1. AlMnORuZr$_3$ (F-43m), (100) slab: ML-r2SCAN surface energy 2.09 J m⁻²
2. GeO$_8$Ta$_2$Ti (I-4): ML-r²SCAN+rVV10, without spin-orbit coupling, over all directions effective mass of electrons 3.0 m₀